amorphous tellurium-selenium (15 at.% Te and 85 at.% Se) by ML-r2SCAN+D3 (remark: a learned potential made the glass) -> estimated band gap (tail states excluded) 1.35 eV